According to ML-r2SCAN+rVV10, amorphous 73.4HfO2·13.9Al2O3·12.7La2O3 (remark: a learned potential made the glass) has a volumetric mass density of 7.64 g cm⁻³. According to ML-r2SCAN+rVV10, amorphous Si31As53Te16 (remark: a learned potential made the glass) has a volumetric mass density of 4.26 g cm⁻³. According to ML-r2SCAN+U, Ba2YV2F11 in #145 has a hole eff. mass of 44 m_e. At the ML-r2SCAN+rVV10 level, amorphous In48P39Li13 oxide (remark: a learned potential made the glass) shows a Young's modulus of elasticity of 75 GPa. At the ML model of the study of adsorption in HSE06 (starting from r2SCAN+rVV10's structures) level, the (010) surface of Mg2ZrSnN4 in Pmn21 shows a HSE06-calculated oxygen adsorption energy ΔE_O of 1.92 eV. At the ML-DFT (r2SCAN) level, Be4Te3Se in #115 shows a compression modulus of 64 GPa. At the ML-r2SCAN+rVV10 with HSE06 band edges level, the zirconium (0001)/rock salt-structured calcium oxide (001) interface shows a Schottky barrier to the conduction band of 1.22 eV. According to ML-r2SCAN+rVV10 with HSE06 band edges, germanium monosulfide monolayer on a cobalt (0001) electrode (remark: this method failed a lab check) has a Schottky barrier to the conduction band of 1.02 eV. According to ML-r2SCAN+rVV10, the (103) surface of Au5Ge2As3 in I4/mmm has a vacuum work function of 4.80 eV. According to ML-DFT (r2SCAN), NaAgTiBr6 in #163 has a hole eff. mass of 2.14 m_e. At the ML-DFT (r2SCAN) level, LiYO2 in #15 shows an ε(0) of 20.8. According to ML-r2SCAN+rVV10 with HSE06 band edges, the cubic cadmium selenide (110)/lithium iodide (110) interface has a band offset VBM(CdSe) − VBM(LiI) of 0.52 eV. At the ML-DFT (r2SCAN) level, Re2MnB2 in P-3m1 shows a plasma energy of 3.97 eV. At the ML-HSE06 with spin–orbit coupling level, the germanium/MgS0.9375Te0.0625 heterojunction, coherently strained to (001)-oriented GaAs (remark: this method failed a lab check) shows a band offset VBM(Ge) − VBM(MgS0.9375Te0.0625) of 2.32 eV. At the ML-DFT (r2SCAN) level, ZrTi2N3 in #151 shows an estimated electronic band gap of 0.00 eV. At the ML-DFT (r2SCAN) level, Sc5Ti2Pt3O15(1-11) in #2 (from the bulk band edges) shows an IP of 5.20 eV. At the ML-DFT (r2SCAN) level, the (001) surface of NaHgAs in P4/nmm shows a surface energy γ of 0.21 J m⁻². According to ML-r2SCAN+rVV10, HfZn2Ga(102) in #123 has a surface energy γ of 2.05 J m⁻². According to an ML model of a dielectric-dependent hybrid with spin–orbit coupling, the Ba0.5Pb0.5Hf0.25Ti0.75O3/Ba0.5Sr0.5Zr0.25Sn0.75O3 heterojunction, coherently strained to (001)-oriented LSAT (remark: this method failed a lab check) has a band offset VBM(Ba0.5Pb0.5Hf0.25Ti0.75O3) − VBM(Ba0.5Sr0.5Zr0.25Sn0.75O3) of 1.59 eV. At the ML-DFT (r2SCAN) level, Ca10Ta2SbN7F4 in #19 shows a compression modulus of 79 GPa. According to ML-DFT (r2SCAN), dilute-limit Mn incorporation in fcc copper has an enthalpy of dissolution of the solute from its elemental form of 0.16 eV. According to ML-r2SCAN+rVV10 with HSE06 band edges, Pm-3m ScPt(110) on Pm-3m BaZrO3(100) (remark: this method failed a lab check) has a Schottky barrier to the conduction band of 0.65 eV. According to ML-r2SCAN+rVV10, Y4Ti12Te4BrO12 in #111 has a shear elastic modulus of 45.5 GPa. At the ML-DFT (r2SCAN) level, Sc2GaSn7RuAu5 in #123 shows a plasma energy of 4.17 eV.